Estimated by a model fitted to DFT

According to surrogate r2SCAN+rVV10, orthorhombic RuB2(001) grown on H-phase Ti2AlN(10-10) has an interfacial work of separation of 3.48 J/m2.
At the surrogate r2SCAN+rVV10 level, the MgO(110) (rock salt structure)–Ni(001) interface (remark: this method failed a lab check: a work of adhesion's change between two substrates) shows an interfacial work of separation of 2.36 J/m2.